Estimates, from a fitted model

# ML-estimated bandgap [electron-volts]
GeSe<sub>0.7</sub>S<sub>0.3</sub> = 1.3
CdLaRbSe<sub>3</sub> = 2.6
Sr<sub>3</sub>AsN = 1.2
Ba<sub>4</sub>Al<sub>6</sub>ON<sub>16</sub> = 3.5
KNdCdTe3 = 1.8
GeZnO<sub>3</sub> = 4.7
Nd3BS9W (P63) = 2.0
GdPH<sub>2</sub>O<sub>5</sub> = 7.0
K<sub>5</sub>La<sub>3</sub>Se<sub>6</sub>S = 2.7
Sr<sub>3</sub>Gd<sub>2</sub>Ta<sub>4</sub>S<sub>16</sub> = 1.5
Cd<sub>4</sub>Si<sub>2</sub>I<sub>3</sub> = 2.2
Li<sub>3</sub>As<sub>0.05</sub>Sb<sub>0.95</sub>Te<sub>4</sub> = 0.77
Ce<sub>2</sub>N<sub>6</sub>O<sub>19</sub> = 3.5
MgAs = 1.1
Zn<sub>3</sub>Sb<sub>0.37</sub>P<sub>1.63</sub> = 1.0
CsMn2O4 = 1.4
Fe<sub>0.9118</sub>Ni<sub>0.0582</sub>Se<sub>2</sub> = 0.8
Gd<sub>2</sub>Cu<sub>3</sub>PdO<sub>8</sub> (C2/m) = 1.4
dipotassium diselenide = 1.7
Ta<sub>2</sub>ZnS<sub>4</sub>Se<sub>2</sub> = 0.9
BaYHf<sub>4</sub>N<sub>7</sub> = 2.3
Mn<sub>0.2</sub>Zn<sub>0.8</sub>Te (F-43m) = 2.3
InZn2TbTe5 = 1.2
BaLa<sub>2</sub>CuO<sub>5</sub> = 2.2
NaV3Sn4O12 = 1.8
Mg<sub>3.97</sub>Cr<sub>0.03</sub>O<sub>3</sub> = 3.5
YErTe<sub>2</sub>O<sub>9</sub> = 3.7
CsNbSe<sub>1.94</sub>S<sub>0.06</sub>O<sub>7</sub> = 4.0
Cd<sub>0.97</sub>Cu<sub>0.03</sub>S = 2.4
Y<sub>0.85</sub>Tm<sub>0.15</sub>CoO<sub>3</sub> = 1.4
NdYO3 = 5.4
Zn<sub>0.99</sub>Cd<sub>0.01</sub>Cr<sub>2</sub>Se<sub>4</sub> = 1.3